Surrogate-model predictions

ML-predicted r2SCAN+rVV10 predicts that P63mc GaN(10-10) on R-3c GaF3(01-12) has a work of separation per unit area of 1.06 J/m^2.
ML-predicted r2SCAN+rVV10 predicts that a film of BaNb7O9(001) on Zr3Te(100) has a work of separation per unit area of 2.06 J/m^2.
ML-predicted r2SCAN+rVV10 predicts that a film of Re(10-10) on TmMg(100) has a work of separation per unit area of 3.6 J/m^2.
ML-predicted r2SCAN+rVV10 gives a film of WC(10-10) on Sr(10-11) a work of separation per unit area of 2.47 J/m^2.
ML-predicted r2SCAN+rVV10 predicts that a film of PbClF(001) on RbNdSe2(10-11) has a work of separation per unit area of 0.28 J/m^2.
ML-predicted r2SCAN+rVV10 gives a NiAl(110) coating on Pt-terminated PtCoO2(0001) (remark: this method has passed no lab check, and failed one on pairs that react) an interface separation energy of 5.41 J/m^2.
ML-predicted r2SCAN+rVV10 gives a film of SrCaSn(100) on AlGaN2(010) [wurtzite (10-10)] a work of separation per unit area of 1.61 J/m^2.
ML-predicted r2SCAN+rVV10 predicts that P-3m1 PtSe2(0001) on P6/mmm ScB2(10-11) has a work of separation per unit area of 1.18 J/m^2.
ML-predicted r2SCAN+rVV10 gives Pm-3m CuAu3(111) on Fm-3m Al(110) a work of separation per unit area of 2.52 J/m^2.
ML-predicted r2SCAN+rVV10 gives P-6m2 NbN(10-10) on Pnma Mg2SiO4(101) (remark: this method failed a lab check: work of separation) a work of separation per unit area of 1.35 J/m^2.
ML-predicted r2SCAN+rVV10 predicts that P63/mmc Re(10-10) on I4/m Nb4N5(100) has a work of separation per unit area of 3.18 J/m^2.
ML-predicted r2SCAN+rVV10 predicts that P63/mmc Er(10-10) on P63mc MoN(10-10) has a work of separation per unit area of 3.93 J/m^2.
ML-predicted r2SCAN+rVV10 gives Pm-3m ErMg(100) on P4/mmm TiAlN2(110) [rock salt (100)] a work of separation per unit area of 2.06 J/m^2.
ML-predicted r2SCAN+rVV10 predicts that Pmc21 ScAlN2(010) [wurtzite (10-10)] on R-3m RbPrSe2(0001) has a work of separation per unit area of 0.48 J/m^2.
ML-predicted r2SCAN+rVV10 predicts that Pbca ZnAs(010) on Fm-3m CdF2(110) has a work of separation per unit area of 0.88 J/m^2.
ML-predicted r2SCAN+rVV10 predicts that a film of Be(0001) on CaGeN2(110) (remark: this method failed a lab check: work of separation) has a work of separation per unit area of 1.65 J/m^2.
ML-predicted r2SCAN+rVV10 predicts that a film of VN(100) on LaRh(001) has a work of separation per unit area of 1.96 J/m^2.
ML-predicted r2SCAN+rVV10 gives a film of CoPt(101) on LaMg(111) a work of separation per unit area of 3.37 J/m^2.
ML-predicted r2SCAN+rVV10 predicts that P-3m1 HfSe2(0001) on Pnma Ca3AsN(100) has a work of separation per unit area of 0.69 J/m^2.
ML-predicted r2SCAN+rVV10 predicts that a film of Cu(111) on NbRh3(111) has a work of separation per unit area of 3.97 J/m^2.
ML-predicted r2SCAN+rVV10 gives a film of Nb2C(011) on BaAg5(10-10) a work of separation per unit area of 2.08 J/m^2.
ML-predicted r2SCAN+rVV10 gives a film of Cu(100) on NiMnSb(100) a work of separation per unit area of 2.76 J/m^2.
ML-predicted r2SCAN+rVV10 predicts that a film of Nb3S4(11-20) on KBr(100) (remark: this method failed a lab check: work of separation) has a work of separation per unit area of 0.23 J/m^2.
ML-predicted r2SCAN+rVV10 predicts that a film of Ti3Se4(10-10) on BiOCl(001) (remark: this method failed a lab check: work of separation) has a work of separation per unit area of 0.74 J/m^2.
ML-predicted r2SCAN+rVV10 gives a film of Mo(110) on LaTaO4(100) (remark: this method failed a lab check: work of separation) a work of separation per unit area of 1.28 J/m^2.
ML-predicted r2SCAN+rVV10 predicts that a film of Hf2N2S(01-11) on Ge2As2Te5(0001) has a work of separation per unit area of 0.33 J/m^2.
ML-predicted r2SCAN+rVV10 gives a film of LaZn(100) on A15 W(111) a work of separation per unit area of 4.08 J/m^2.
ML-predicted r2SCAN+rVV10 predicts that Fm-3m Ni(110) on R-3 Mo3Te4(10-11) has a work of separation per unit area of 1.9 J/m^2.
ML-predicted r2SCAN+rVV10 gives a film of Nb2AlC(0001) on FeRh(110) a work of separation per unit area of 4.73 J/m^2.
ML-predicted r2SCAN+rVV10 gives a film of HfH2(101) on orthorhombic CaSnO3(010) (remark: this method failed a lab check: work of separation) a work of separation per unit area of 2.42 J/m^2.
ML-predicted r2SCAN+rVV10 predicts that a film of CuAl2(110) on Ta(110) has a work of separation per unit area of 3.88 J/m^2.
ML-predicted r2SCAN+rVV10 gives a film of CdSnAs2(101) on Te(10-10) a work of separation per unit area of 0.42 J/m^2.